# A fitted model's guesses for materials that may not exist (not simulated directly)

Within ML-r²SCAN+rVV10 with HSE06 band edges, the Rh(100)–HfS2 monolayer interface (remark: this method failed a lab check) is found to have an electron barrier height of 0.60 eV.